Approximate values from a learned model for materials that may not exist (not calculations):

MgMn3Pt12 (No. 123) by ML-r2SCAN meta-GGA → ΔHf -0.55 eV/atom
Si3Sb2Te3 (No. 31) by ML-r2SCAN+rVV10 → ΔHf 0.07 eV/atom